According to ML-r²SCAN, ZrLa (Pnma, No. 62) has a shear modulus of 21 GPa.

According to ML-r2SCAN+rVV10, TiAl(101) deposited on TaC(001) (rock salt type) (remark: this method failed a lab check) has a work of separation of 2.8 J/m².

At the ML-DD-RSH-CAM level, Nb on Mo's site in SrMoO4 (I41/a) (remark: further charges may be stable) shows a transition level above valence band (+1/0) of 2.4 eV.

At the ML-r2SCAN+rVV10 level, C12H24S4 (P2_1, No. 4) (at 300 K) shows an isotopically pure lattice thermal conductivity of 1.6 W/(m K).

At the ML-r²SCAN level, MoCu2 (Immm) shows a plasma frequency of 5.7 eV.

At the ML-HSE06 level, Zr9Y20N32 (Cm, No. 8) shows a formation energy of -1.7 eV/atom.

At the ML-r²SCAN level, glassy (TiO2)0.696(Nb2O5)0.242(HfO2)0.062 (remark: a learned potential made the glass) shows a static dielectric constant of 28.

According to ML-r²SCAN, amorphous Ni49Hf36Y9Ta6 (remark: a learned potential made the glass) has a formation energy of -0.3 eV/atom.

According to ML-r²SCAN, a Pd3Os3MoZn3Mg9(0001) slab (P3m1, No. 156) has a work function of 3.6 eV.

According to ML-HSE06 + SOC, InAs0.125P0.75Sb0.125/Al0.625Ga0.375As0.375Sb0.625 on InP(001) (remark: this method failed a lab check) has an electron barrier from the first layer into the second of 0.9 eV.

According to ML-HSE06 + SOC, the ZnCdS (56.25% Zn)/Al0.1875Ga0.8125P0.875Sb0.125 interface, coherently strained to (001)-oriented AlP (remark: this method failed a lab check) has a hole barrier from the first layer into the second of -1.3 eV.

According to ML-HSE06, a VRb3TeSe3(100) slab (Pnma, No. 62) (from the bulk band edges) has an ionization energy of 4.7 eV.